Machine-learning estimates, not calculations

Q: What does ML-predicted r²SCAN+rVV10 give for rhombohedral Bi4Te3 (10-14) covered by pyrite-type palladium diarsenide (111) (remark: this method failed a lab check: work of separation)?
A: The W_sep is 1.31 J/m².

Q: What does ML-predicted r²SCAN+rVV10 give for rhombohedral Ba3Nb2O8 (0001) covered by NaCl-type indium monotelluride (100) (remark: this method failed a lab check: work of separation)?
A: The W_sep is 0.31 J/m².

Task: estimate the ML-predicted r²SCAN+rVV10 result for cubic cesium tellurium bromide (111) covered by rhombohedral antimony (0001) (remark: this method failed a lab check: work of separation).
Answer: W_sep 0.23 J/m²

Task: estimate the ML-predicted r²SCAN+rVV10 result for rosiaite-type lead metaantimonate (11-20) covered by orthorhombic silver(III) oxide (010).
Answer: W_sep 1.82 J/m²

Task: estimate the ML-predicted r²SCAN+rVV10 result for Fm-3m Co2FeAl(100) on I-4 Ni3P(100).
Answer: W_sep 3.94 J/m²

Task: estimate the ML-predicted r²SCAN+rVV10 result for cubic silicon (110) covered by hexagonal Hf5Ge3 (10-10) (remark: this method failed a lab check: work of separation).
Answer: W_sep 3.58 J/m²

Task: estimate the ML-predicted r²SCAN+rVV10 result for tetragonal ditungsten boride (101) covered by hexagonal YGa2 (0001).
Answer: W_sep 3.44 J/m²

Q: What does ML-predicted r²SCAN+rVV10 give for tetragonal zirconium silicon sulfide (001) covered by orthorhombic BaAg2 (011)?
A: The W_sep is 0.92 J/m².

Task: estimate the ML-predicted r²SCAN+rVV10 result for P-31c Ti6O(0001) on P63/mmc Ti2AlC(0001).
Answer: W_sep 4.5 J/m²

Task: estimate the ML-predicted r²SCAN+rVV10 result for R-3m RbLuO2(10-14) on P-3m1 CaI2(0001).
Answer: W_sep 0.25 J/m²

Task: estimate the ML-predicted r²SCAN+rVV10 result for Fm-3m CoSi2(110) on P63/mmc Nb2GaC(10-10).
Answer: W_sep 2.18 J/m²

Task: estimate the ML-predicted r²SCAN+rVV10 result for cubic cadmium telluride (110) covered by tetragonal InGaSb2 (112) [zincblende (110)].
Answer: W_sep 0.89 J/m²